Estimates for ideal, clean interfaces

When Zr(0001)/MoSe2(0001) is calculated with estimated r2SCAN+rVV10 (remark: this method failed a lab check: work of separation), the interfacial work of separation is 2.28 J/m2.
We ran estimated r2SCAN+rVV10 on LaNi2(100)/LaSn3(100) and found that its interfacial work of separation is 2.45 J/m2.
When Rh(001)/Re-terminated ReB2(0001) (rhenium diboride type) is calculated with estimated r2SCAN+rVV10 (remark: this method has passed no lab check, and failed one on pairs that react), the interfacial work of separation is 6.05 J/m2.
When Cu3Au(100)/GeAsSe(001) is calculated with estimated r2SCAN+rVV10 (remark: this method failed a lab check: work of separation), the interfacial work of separation is 1.07 J/m2.
We ran estimated r2SCAN+rVV10 on Ti(10-11)/ThNiSn(110) (remark: this method failed a lab check: work of separation) and found that its interfacial work of separation is 2.92 J/m2.
When Ti6O(10-10)/W5Si3(100) is calculated with estimated r2SCAN+rVV10, the interfacial work of separation is 5.23 J/m2.
When Ca2Ta2O7(110)/Rb2TeCl6(110) is calculated with estimated r2SCAN+rVV10, the interfacial work of separation is 0.5 J/m2.
When RbSmO2(0001)/SrNiF6(11-20) is calculated with estimated r2SCAN+rVV10, the interfacial work of separation is 1.25 J/m2.
When Pt3Ge(112)/CoPt(001) is calculated with estimated r2SCAN+rVV10, the interfacial work of separation is 4.21 J/m2.
We ran estimated r2SCAN+rVV10 on Mo3Al2C(100)/KBr(100) (remark: this method failed a lab check: work of separation) and found that its interfacial work of separation is 0.72 J/m2.
We ran estimated r2SCAN+rVV10 on ZnSnP2(110)/Sr2Ta2O7(010) and found that its interfacial work of separation is 0.8 J/m2.
When Pm-3m FeNi3(110) on I4/m Ti4O5(101) is calculated with estimated r2SCAN+rVV10, the interfacial work of separation is 4.12 J/m2.
When Fm-3m Ir2P(100) on P6/mmm YCo5(10-10) is calculated with estimated r2SCAN+rVV10, the interfacial work of separation is 4.9 J/m2.
We ran estimated r2SCAN+rVV10 on HfSi(210)/Mg(10-11) and found that its interfacial work of separation is 1.74 J/m2.
When P6/mmm ZrB2(0001) on R-3 NiTiO3(0001) is calculated with estimated r2SCAN+rVV10 (remark: this method failed a lab check: work of separation), the interfacial work of separation is 2.97 J/m2.
When HfN(100)/AlSb(110) is calculated with estimated r2SCAN+rVV10 (remark: this method failed a lab check: work of separation), the interfacial work of separation is 1.27 J/m2.
When Sr3GeO(100)/Tl2PtCl6(110) is calculated with estimated r2SCAN+rVV10, the interfacial work of separation is 1.98 J/m2.
We ran estimated r2SCAN+rVV10 on Au(111)/In2Ge2O7(010) (remark: this method failed a lab check: work of separation) and found that its interfacial work of separation is 1.01 J/m2.
When I4/mcm CoSn2(101) on Pn-3m Cu2O(110) is calculated with estimated r2SCAN+rVV10 (remark: this method failed a lab check: work of separation), the interfacial work of separation is 1.49 J/m2.
When Gd3NbO7(100)/NaO(10-10) is calculated with estimated r2SCAN+rVV10, the interfacial work of separation is 1.81 J/m2.
When LuRh2(110)/W2C(010) is calculated with estimated r2SCAN+rVV10, the interfacial work of separation is 4.7 J/m2.
When ZrRu(100)/PaN(100) is calculated with estimated r2SCAN+rVV10, the interfacial work of separation is 3.91 J/m2.
When MgB2(10-11)/Au(100) is calculated with estimated r2SCAN+rVV10, the interfacial work of separation is 2.49 J/m2.
We ran estimated r2SCAN+rVV10 on TiRu(110)/SrPd5(10-10) and found that its interfacial work of separation is 4.33 J/m2.
We ran estimated r2SCAN+rVV10 on Cmcm ZrSi2(001) on I4/mmm TiGa3(112) and found that its interfacial work of separation is 2.35 J/m2.
We ran estimated r2SCAN+rVV10 on Ru(0001)/ZrO2(210) (polar orthorhombic hafnia structure) (remark: this method failed a lab check: a work of adhesion's change between two substrates) and found that its interfacial work of separation is 1.37 J/m2.
When I4/mcm Ta2B(101) on Pnma SrRuO3(100) is calculated with estimated r2SCAN+rVV10, the interfacial work of separation is 4.1 J/m2.
When TiRu(110)/Mg3NF3(100) is calculated with estimated r2SCAN+rVV10 (remark: this method failed a lab check: work of separation), the interfacial work of separation is 1.74 J/m2.
When I41/amd YSi2(001) on C2/m Al2O3(100) is calculated with estimated r2SCAN+rVV10 (remark: this method failed a lab check: work of separation), the interfacial work of separation is 0.45 J/m2.
We ran estimated r2SCAN+rVV10 on NiAl(110)/YGa2(10-11) and found that its interfacial work of separation is 2.4 J/m2.
When P63/mmc Sm(0001) on R-3m ScAlCO(01-12) is calculated with estimated r2SCAN+rVV10 (remark: this method failed a lab check: work of separation), the interfacial work of separation is 1.8 J/m2.
When cubic CdS(100)/LiF(100) is calculated with estimated r2SCAN+rVV10, the interfacial work of separation is 0.36 J/m2.